Machine-learning estimates, not calculations

Al₅C₃N(0001) [P6₃/mmc]/silica(101) [P4₁2₁2] stack / ML-predicted r²SCAN+rVV10 / work of separation W_sep: 1.6 J m⁻²
nickel monoboride (111) [Cmcm]/Sr₃Ti₂O₇(001) [I4/mmm] stack / ML-predicted r²SCAN+rVV10 (remark: this method failed a lab check: work of separation) / work of separation W_sep: 0.8 J m⁻²
Fm-3m Rh(100) on C2/m TaTe2(20-1) / ML-predicted r²SCAN+rVV10 / work of separation W_sep: 1.9 J m⁻²
P63/mmc Zn(0001) on F-43m ScPdSb(100) / ML-predicted r²SCAN+rVV10 (remark: this method failed a lab check: work of separation) / work of separation W_sep: 1.5 J m⁻²
cobalt distannide (101) [I4/mcm]/barium titanate (100) [P4mm] stack / ML-predicted r²SCAN+rVV10 (remark: this method failed a lab check: work of separation) / work of separation W_sep: 0.8 J m⁻²
zirconia(11-1) [P2₁/c]/magnesium hydride (101) [P4₂/mnm] stack / ML-predicted r²SCAN+rVV10 / work of separation W_sep: 1.3 J m⁻²
Hf₅Ge₃(0001) [P6₃/mcm]/zirconium ditelluride (0001) [P-3m1] stack / ML-predicted r²SCAN+rVV10 / work of separation W_sep: 1.6 J m⁻²
TiW(100) [Fd-3m] [bcc (100)]/protactinium(110) [I4/mmm] stack / ML-predicted r²SCAN+rVV10 / work of separation W_sep: 3.8 J m⁻²